Estimates for ideal, clean interfaces

ML-r2SCAN+rVV10 run on film of Nb5Ge3(110) on MgSiN2(010) (remark: this method failed a lab check: work of separation) finished: ideal work of separation = 2.51 J/m²
ML-r2SCAN+rVV10 run on film of LaS(100) on KCuO2(010) (remark: this method failed a lab check: work of separation) finished: ideal work of separation = 2.69 J/m²
ML-r2SCAN+rVV10 run on film of CoGe(001) on Pt(111) finished: ideal work of separation = 3.72 J/m²
ML-r2SCAN+rVV10 run on P63/mmc Os(10-11) on P-3m1 TiS2(0001) (remark: this method failed a lab check: work of separation) finished: ideal work of separation = 2.09 J/m²
ML-r2SCAN+rVV10 run on film of LuMg(110) on ZnTe(110) (remark: this method failed a lab check: work of separation) finished: ideal work of separation = 1.62 J/m²
ML-r2SCAN+rVV10 run on Cu(001)/orthorhombic perovskite-structured NaTaO3(120) (remark: this method failed a lab check: a work of adhesion's change between two substrates) finished: ideal work of separation = 0.61 J/m²
ML-r2SCAN+rVV10 run on Mg(0001)/rutile-structured MgF2(101) (remark: this method failed a lab check: a work of adhesion's change between two substrates) finished: ideal work of separation = 0.49 J/m²
ML-r2SCAN+rVV10 run on film of PdAs2(111) on Re(0001) finished: ideal work of separation = 3.29 J/m²
ML-r2SCAN+rVV10 run on film of Cu2HgSiTe4(001) on Ba2SnO4(001) finished: ideal work of separation = 0.76 J/m²
ML-r2SCAN+rVV10 run on Ni(111)/TiO2(110) (rutile type) (remark: this method failed a lab check: a work of adhesion's change between two substrates) finished: ideal work of separation = 1.49 J/m²
ML-r2SCAN+rVV10 run on film of CaAg(010) on YB2(11-20) finished: ideal work of separation = 1.6 J/m²
ML-r2SCAN+rVV10 run on film of CuAl2(110) on TbZn(110) finished: ideal work of separation = 2.33 J/m²
ML-r2SCAN+rVV10 run on film of KAlF4(001) on LiB3O5(100) finished: ideal work of separation = 0.35 J/m²
ML-r2SCAN+rVV10 run on Zr(0001)/SiO2(111) (α-cristobalite type) (remark: this method failed a lab check: a work of adhesion's change between two substrates) finished: ideal work of separation = 2.22 J/m²
ML-r2SCAN+rVV10 run on Pd(001)/litharge-structured SnO(001) (remark: this method failed a lab check: a work of adhesion's change between two substrates) finished: ideal work of separation = 2.28 J/m²
ML-r2SCAN+rVV10 run on film of Cr(110) on CaGeN2(110) (remark: this method failed a lab check: work of separation) finished: ideal work of separation = 2.81 J/m²
ML-r2SCAN+rVV10 run on film of Ho(0001) on Ti2AlN(0001) finished: ideal work of separation = 3.35 J/m²
ML-r2SCAN+rVV10 run on film of YB2(10-10) on SrGa2Te4(010) (remark: this method failed a lab check: work of separation) finished: ideal work of separation = 1.37 J/m²
ML-r2SCAN+rVV10 run on film of CuAl(11-2) on CrO2(110) finished: ideal work of separation = 2.5 J/m²
ML-r2SCAN+rVV10 run on film of YCo5(0001) on Os(10-10) finished: ideal work of separation = 5.04 J/m²
ML-r2SCAN+rVV10 run on film of Ti8Se3(001) on BeTe(110) (remark: this method failed a lab check: work of separation) finished: ideal work of separation = 1.27 J/m²
ML-r2SCAN+rVV10 run on film of YMg(100) on Cu3NbSe4(110) (remark: this method failed a lab check: work of separation) finished: ideal work of separation = 2.57 J/m²
ML-r2SCAN+rVV10 run on I41md NbAs(001) on Fm-3m Rb2O(111) (remark: this method failed a lab check: work of separation) finished: ideal work of separation = 0.45 J/m²
ML-r2SCAN+rVV10 run on film of PtCoO2(0001) on trigonal SiO2(10-11) (remark: this method failed a lab check: work of separation) finished: ideal work of separation = 3.35 J/m²